Neural-network predictions for possibly hypothetical materials:

amorphous Hf67Zr15Nb9Al9 oxide by ML-r²SCAN with HSE06's shift (remark: a learned potential made the glass; this method failed a lab check) → predicted Tauc gap 4.56 eV